Surrogate-model predictions

## monoclinic ZrO2 (space group P21/c), Co–Hf defect pair (Co_i–Hf_Zr)
surrogate HSE results
E_bind (neutral pair from neutral constituents, energy cost of separating the pair): 0.04 eV

## rhombohedral perovskite LaAlO3, K–S defect pair (K_i–S_O)
ML-estimated HSE results
E_bind (p-type limit, E_F = E_v, energy cost of separating the pair): -0.71 eV

## Si2N2O (space group Cmc21), O–Ge defect pair (O_Si–Ge_Si)
surrogate HSE results
E_bind (Ge_Si²⁻ + O_Si⁴⁻ ⇌ (Ge_Si–O_Si)⁶⁻, energy cost of separating the pair): -1.81 eV

## Cu2O (space group Pn-3m), H–As defect pair (H_i–As_O)
ML-estimated HSE results
E_bind (As_O⁰ + H_i⁺ ⇌ (As_O–H_i)⁺, energy cost of separating the pair): 0.64 eV

## sphalerite ZnSe, vacancy–W defect pair (V_Zn–W_Zn)
ML-predicted HSE results
E_bind (W_Zn²⁺ + V_Zn⁻ ⇌ (W_Zn–V_Zn)⁺, energy cost of separating the pair): 0.93 eV

## polar orthorhombic HfO2 (space group Pca21), Be–Na defect pair (Be_i–Na_Hf)
ML-predicted HSE results
E_bind (Na_Hf³⁻ + Be_i²⁺ ⇌ (Na_Hf–Be_i)⁻, energy cost of separating the pair): 2.03 eV

## α-Al2O3 (space group R-3c), N on O's site next to interstitial vanadium (V, which isn't a vacancy)
estimated HSE results
E_bind (neutral pair from neutral constituents, energy cost of separating the pair): 4.52 eV

## zinc blende SiGe (space group F-43m), Mg–Ga defect pair (Mg_Ge–Ga_Si), ordered alloy structure
ML-estimated HSE results
E_bind (n-type limit, E_F = E_c, energy cost of separating the pair): -0.98 eV

## 4H-SiC (space group P63mc), Se on C's site next to interstitial Be
ML-estimated HSE results
E_bind (p-type limit, E_F = E_v, energy cost of separating the pair): -1.74 eV

## β-Si3N4 (space group P63/m), vanadium in an interstitial position neighboring O in an interstitial position
estimated HSE results
E_bind (O_i²⁻ + vanadium_i⁺ ⇌ (O_i–vanadium_i)⁻, energy cost of separating the pair): 2.24 eV

## zircon (ZrSiO4), Sn–Re defect pair (Sn_Zr–Re_Zr)
ML-predicted HSE results
E_bind (Re_Zr⁰ + Sn_Zr⁰ ⇌ (Re_Zr–Sn_Zr)⁰, energy cost of separating the pair): 0 eV

## HfZrO4 (space group Pc), Be–Al defect pair (Be_Zr–Al_Hf), ordered alloy structure
estimated HSE results
E_bind (Al_Hf⁰ + Be_Zr⁺ ⇌ (Al_Hf–Be_Zr)⁺, energy cost of separating the pair): 1.28 eV

## h-BN (space group P63/mmc), Hf on B's site next to interstitial Li
ML-HSE results
E_bind (neutral pair from neutral constituents, energy cost of separating the pair): 3.12 eV

## diamond (C), Mn–Mg defect pair (Mn_i–Mg_C)
ML-estimated HSE results
E_bind (Mg_C²⁻ + Mn_i⁺ ⇌ (Mg_C–Mn_i)⁻, energy cost of separating the pair): 4.02 eV

## diamond cubic Si, N–Ag defect pair (N_Si–Ag_Si)
ML-HSE results
E_bind (Ag_Si⁻ + N_Si⁰ ⇌ (Ag_Si–N_Si)⁻, energy cost of separating the pair): 2 eV

## cubic Y2O3 (space group Ia-3), C–La defect pair (C_i–La_Y)
ML-estimated HSE results
E_bind (La_Y⁰ + C_i⁺ ⇌ (La_Y–C_i)⁺, energy cost of separating the pair): 0.17 eV

## α-quartz SiO2, O–Nb defect pair (O_i–Nb_Si)
surrogate HSE results
E_bind (Nb_Si⁻ + O_i²⁻ ⇌ (Nb_Si–O_i)³⁻, energy cost of separating the pair): -0.32 eV

## CuAu-I ordered InGaAs2 (space group P-4m2), N on As's site next to interstitial Cu, an ordered alloy
ML-HSE results
E_bind (N_As⁰ + Cu_i⁺ ⇌ (N_As–Cu_i)⁺, energy cost of separating the pair): 0.12 eV

## alpha-quartz GeO2 (space group P3121), Br on O's site next to interstitial C
ML-HSE results
E_bind (E_F = E_v + E_g/2, energy cost of separating the pair): -0.67 eV

## tetragonal SrTiO3, Ta–Sc defect pair (Ta_Sr–Sc_Sr)
ML-predicted HSE results
E_bind (Sc_Sr⁰ + Ta_Sr⁺ ⇌ (Sc_Sr–Ta_Sr)⁺, energy cost of separating the pair): -0.03 eV

## InGaZnO4 (space group P2/m), O–Si defect pair (O_i–Si_Zn), ordered alloy structure
ML-predicted HSE results
E_bind (Si_Zn²⁺ + O_i⁰ ⇌ (Si_Zn–O_i)²⁺, energy cost of separating the pair): 0.15 eV

## molybdenite (MoS2) (space group P63/mmc), W–Sn defect pair (W_Mo–Sn_Mo)
ML-HSE results
E_bind (Sn_Mo²⁻ + W_Mo⁰ ⇌ (Sn_Mo–W_Mo)²⁻, energy cost of separating the pair): -0.14 eV

## HfSiO4 (space group I41/amd), Ta–Sr defect pair (Ta_Si–Sr_Si)
ML-estimated HSE results
E_bind (neutral pair from neutral constituents, energy cost of separating the pair): 4.29 eV

## bixbyite In2O3, O–Cl defect pair (O_i–Cl_i)
surrogate HSE results
E_bind (neutral pair from neutral constituents, energy cost of separating the pair): 0.37 eV